# Properties predicted by machine learning for known or invented materials (not simulated directly)

Compound  Space group  Theory  E_vac − E_F [eV]
(11-2) monoclinic Al6BiSb2 surface  C2/m  ML-r²SCAN  4.1